Within ML-r2SCAN meta-GGA, a (001)-oriented YAl surface (#63) is found to have a work function of 3.54 eV.
The (110) surface of Ca2InGa (Fm-3m) was studied in ML-DFT (PBEsol), where its work function equals 3.24 eV.